Output of a DFT surrogate for materials that may not exist.

Task: estimate the ML-DFT-r2SCAN result for Hf16Nb3Al8V21 (space group Pm).
Answer: estimated electronic band gap 0.0 eV

Q: What does ML-r2SCAN with HSE06's shift give for amorphous Se0.74Sb0.15In0.06Si0.05 (remark: a learned potential made the glass; this method failed a lab check)?
A: The estimated Tauc bandgap Eg is 1.3 eV.